A fitted model's guesses for possibly hypothetical materials.

ML-r2SCAN+SOC run on Ce2AsSN [P3m1, trigonal] finished: conduction-band spin splitting = 7.4 meV
ML-r2SCAN+rVV10 run on Ge3Se7 [R-3m, rhombohedral] finished: Young's modulus E = 42.0 GPa
ML-r²SCAN run on Y3Au7Ag4 [C2/m] finished: ε1 at 633 nm = -9.1
ML-r²SCAN run on ordered Li3Y2Sn0.5Ge3.5 [I4/mmm, tetragonal] finished: reflectance at 650 nm = 49.3 %
ML-r²SCAN run on ScPd2In5 [I4/mmm, tetragonal] finished: interband part of Im ε(ω) at a photon energy of 0.5 eV = 50
ML-r²SCAN run on SrSn9Ge3 [C2/m, monoclinic] finished: ε1 at 633 nm = 0.7
ML-r²SCAN run on Hf3ZnGa3Ge2 [P-62m, hexagonal] finished: longitudinal acoustic velocity = 4.32 km s⁻¹
ML-r²SCAN run on Rh2CoSi [I4/mmm, tetragonal] finished: maximum ρλ over the transport axes = 16.7 ×10⁻¹⁶ Ω m²
ML-r2SCAN with HSE06 band edges run on MgAl2O(BO3)2 [R-3c, rhombohedral], aluminum antisite on the magnesium site, Δμ at the growth limit of lowest defect ΔHf (remark: further charges may be stable) finished: E_f(q = 0, EF = E_VBM) = 3.20 eV
ML-r²SCAN run on Mg3PdGa2 [P4/mmm, tetragonal] finished: bulk modulus under hydrostatic loading = 66 GPa
ML-r²SCAN run on Na4RuO4 [C2/m, monoclinic] finished: averaged LO-phonon energy ELO = 50.6 meV
ML-r²SCAN run on Sr2Au4BiAs3 [P-4m2, tetragonal] finished: interband part of Im ε(ω) at a photon energy of 2 eV = 13.8
ML-r2SCAN+rVV10 run on ScPt3(110)/trigonal SiS2(10-10) interface finished: shortest interfacial contact distance = 2.21 Å
ML-r2SCAN+rVV10 run on ScNTe2 [R-3m] finished: lowest plasmon excitation energy = 13.1 eV
ML-r²SCAN run on RbScO2 [R-3m, rhombohedral] finished: energy offset between the first and second valence bands = 0.002 eV
ML-HSE run on Al2Sb5 [C2/m, monoclinic] finished: Δn = 0.557
ML-r²SCAN run on Cu5Sn [P-62m, hexagonal] finished: reflectance at 450 nm = 55.6 %
ML-r²SCAN run on TiWGe2Si2 [F222, orthorhombic] finished: N(EF) with SOC = 0.303 per eV per atom
ML-HSE run on SrSnS2 [Pmc2_1, orthorhombic] finished: predicted direct gap Eg^dir = 0.98 eV
ML-r²SCAN run on Zn5P [Cmmm, orthorhombic] finished: cell volume per atom = 15.2 Å^3/atom
ML-r²SCAN run on Sr4InBi [Immm] finished: maximum ρλ over the transport axes = 217 ×10⁻¹⁶ Ω m²
ML-r2SCAN+SOC run on RbH2Br3O9 [P1, triclinic] finished: valence-band spin splitting = 7.23 meV
ML-r2SCAN+rVV10 run on Fr4YCd4Bi3Te12 [Cmcm, orthorhombic] finished: predicted direct gap Eg^dir = 1.40 eV
ML-r²SCAN run on Sr2Ni3GaRh4 [Pm, monoclinic] finished: ρ·λ = 20.5 ×10⁻¹⁶ Ω m²